Estimated by a model fitted to DFT

estimated HSE06 run on 4H-SiC (space group P63mc), single C vacancy and In on the Si sublattice on neighbouring sites finished: fixed-charge binding energy (q = 0) = 2.35 eV